Machine-learning estimates for possibly hypothetical materials (not calculations):

We ran an ML model of a dielectric-dependent hybrid + spin-orbit coupling on the interface of β-Al0.5In0.25Ga1.25O3 with β-Al1.5In0.25Ga0.25O3 grown on β-Al1.25In0.25Ga0.5O3(010) (remark: this method failed a lab check) and found that its electron barrier from the first layer into the second is 0.77 eV.
We ran ML-r2SCAN on ordered Ba0.5Ca0.5Ge3 (P-6m2) and found that its estimated band gap is 0.00 eV.
We ran ML-r²SCAN+U on La2CdSiO6 (P21/c) and found that its shear modulus is 60 GPa.
When amorphous Re60Mg40 oxide is calculated with ML-r2SCAN (remark: a learned potential made the glass), the formation energy is -2.39 eV/atom.